# Output of a DFT surrogate for materials that may not exist

Within ML-r²SCAN, K3Ga9O2S13 in P-6 is found to have a zero-point vibrational energy of 42.8 meV atom⁻¹. Within ML-r²SCAN, K4Ga2O3(O2)2 in C2 is found to have a zero-point vibrational energy of 53.8 meV atom⁻¹.